These calculated values have been blurred a little, so none is exact

1. germanium-I, C–vacancy pair (VGe–CGe): approximate hybrid DFT (HSE06) (−1/−2) thermodynamic transition level below the conduction band edge 0.38 eV
2. YOF (R-3m), As migration by the interstitial mechanism, rhombohedral, charge -1: approximate hybrid DFT (HSE06) (remark: The lowest form's or the saddle's largest moves, in the smaller cell and then in HSE06, add up to over 0.8 Å, so HSE06's value is less sure) migration barrier in all three dimensions 1.27 eV
3. α-Al2O3 (R-3c), Ga on Al's site next to interstitial O: approximate hybrid DFT (HSE06) (remark: some electrons of Ga_Al–O_i(-4) may be the host's own; Ga_Al–O_i(-4) may not be converged) (−2/−4) thermodynamic transition level above the valence band edge 7.53 eV
4. cubic zinc telluride, Zn vacancy neighboring a Cl atom occupying a Te lattice site (VZn–ClTe): approximate hybrid DFT (HSE06) (+1/0) thermodynamic transition level above the valence band edge 0.15 eV
5. 4H-silicon carbide, Be atom occupying a Si lattice site neighboring a Be atom occupying a Si lattice site (BeSi–BeSi): approximate hybrid DFT (HSE06) (remark: Be_Si–Be_Si can rearrange into a lower defect) (−1/−2) thermodynamic transition level above the valence band edge 1 eV
6. cubic boron arsenide (F-43m), H interstitial neighboring an As antisite on the B site (H_i–As_B): approximate hybrid DFT (HSE06) pairing energy (E_F = E_v + E_g/2, positive means attraction) 1.3 eV
7. bixbyite scandia, diffusion of interstitial W, q = +2, unpaired electrons: 2: approximate DFT (r2SCAN) migration barrier in all three dimensions 2.77 eV
8. 2H-MoS2 (P63/mmc), N on S's site next to O on S's site: approximate hybrid DFT (HSE06) (remark: N_S–O_S(0) has its parts in two layers) (0/−1) thermodynamic transition level above the valence band edge 0.08 eV
9. MgO (Fm-3m), N on O's site next to Ti on Mg's site: approximate hybrid DFT (HSE06) (+1/0) thermodynamic transition level above the valence band edge 4.47 eV
10. GeO2 (P3121), Zr migration by the interstitial mechanism, α-quartz, charge +2: approximate DFT (r2SCAN) (remark: At the highest saddle the closed shell isn't the lowest electronic state) E_m along [0 0 1] 1.99 eV
11. wurtzite AlN (P63mc), Ti on Al's site next to Y on Al's site: approximate hybrid DFT (HSE06) pairing energy (neutral defects, positive means attraction) 0.07 eV
12. fluorite-type nickel disilicide, vacancy-mediated vanadium diffusion on the Ni sublattice: approximate DFT (r2SCAN) (remark: The search reached its limit of time before it had tried every likely hop, so a lower path is likelier than usual; The final single points moved r2SCAN's barrier by +0.37 eV, so it depends on the k-points, or on which electronic state a run finds; In r2SCAN the search met a form with two or more host atoms on other elements' sites, 2.4 eV under the path's top) migration barrier in all three dimensions 3.78 eV
13. monoclinic hafnia, Y atom occupying a Hf lattice site neighboring a La atom occupying a Hf lattice site (YHf–LaHf): approximate hybrid DFT (HSE06) (remark: the host may rearrange around La_Hf–Y_Hf(+1); a lower state of La_Hf–Y_Hf(+1) may be missing; the host may rearrange around La_Hf(+1)) pairing energy (La_Hf^• + Y_Hf^× ⇌ (La_Hf-Y_Hf)^•, positive means attraction) 1.25 eV
14. monoclinic gallium(III) oxide, N atom occupying an O lattice site neighboring a Be atom occupying a Ga lattice site (NO–BeGa): approximate hybrid DFT (HSE06) (remark: Be_Ga–N_O(+2) has rearranged away from the named sites; the host may rearrange around Be_Ga–N_O(+2); Be_Ga–N_O(+1) is lower with its parts further apart) (+2/+1) thermodynamic transition level above the valence band edge 1.51 eV
15. zinc-blende GaAs (F-43m), Be on Ga's site next to Cu on Ga's site: approximate hybrid DFT (HSE06) pairing energy (E_F = E_v + E_g/2, positive means attraction) -0.65 eV
16. wurtzite gallium nitride, Sc atom occupying a Ga lattice site neighboring a Cd atom occupying a Ga lattice site (ScGa–CdGa): approximate hybrid DFT (HSE06) pairing energy (neutral defects, positive means attraction) 0.12 eV
17. zinc-blende ZnSe, diffusion of interstitial Au, q = +1: approximate DFT (r2SCAN) migration barrier in all three dimensions 0.39 eV
18. InGaZnO4 (IGZO) (P2/m), N atom occupying an O lattice site neighboring a Mg atom occupying a Zn lattice site (NO–MgZn), ordered alloy: approximate hybrid DFT (HSE06) (remark: Mg_Zn–N_O(+5) has rearranged away from the named sites; Mg_Zn–N_O(+5) may not be converged; Mg_Zn–N_O(+4) has rearranged away from the named sites; Mg_Zn–N_O(+4) may not be converged) (+5/+4) thermodynamic transition level below the conduction band edge 3.05 eV
19. zinc-blende GaP (F-43m), Cd on Ga's site next to a vacancy of P: approximate hybrid DFT (HSE06) (remark: v_P can rearrange into a lower defect) pairing energy (Cd_Ga′ + V_P′ ⇌ (Cd_Ga-V_P)′′, positive means attraction) 0.56 eV
20. α-quartz SiO2 (P3221), Mg on Si's site next to P on Si's site: approximate hybrid DFT (HSE06) (remark: the host may rearrange around Mg_Si–P_Si(+1)) (+1/0) thermodynamic transition level above the valence band edge 1.69 eV
21. ZrSiO4 (I41/amd), vacancy of Zr next to interstitial H: approximate hybrid DFT (HSE06) (remark: the host may rearrange around v_Zr–H_i(+2); a lower state of v_Zr–H_i(+2) may be missing; the host may rearrange around v_Zr–H_i(+1)) (+2/+1) thermodynamic transition level above the valence band edge 0.64 eV
22. baddeleyite (zirconium dioxide), O vacancy neighboring a Ti atom occupying a Zr lattice site (VO–TiZr): approximate hybrid DFT (HSE06) pairing energy (Ti_Zr′ + V_O^• ⇌ (Ti_Zr-V_O)^×, positive means attraction) 0.28 eV
23. zinc-blende InP (F-43m), S on P's site next to Sn on In's site: approximate hybrid DFT (HSE06) pairing energy (n-type limit, E_F = E_c, positive means attraction) -0.19 eV
24. anatase titanium dioxide, diffusion of interstitial Ag, q = +1: approximate DFT (r2SCAN) migration barrier in all three dimensions 0.81 eV